Surrogate-model predictions

surrogate HSE06 run on germanium, K-on-Ge substitution as a nearest neighbour of a single H interstitial finished: binding energy in the neutral charge state = 1.74 eV
surrogate HSE06 run on rutile GeO2, nearest-neighbour configuration of the Be_i defect and the O vacancy (remark: shallow levels aren't counted) finished: +4/+2 level relative to the VBM = 1.5 eV